melt-quenched amorphous Zn-Al-Hf-In-O (cation ratio Zn:Al:Hf:In = 64:21:10:5) by ML-DFT (r2SCAN) (remark: a learned potential made the glass) → static relative permittivity εr 12.7
melt-quenched amorphous La/Sc-doped HfO2 (11 cation % La and 10 cation % Sc) by ML-DFT (r2SCAN) (remark: a learned potential made the glass) → static relative permittivity εr 20.0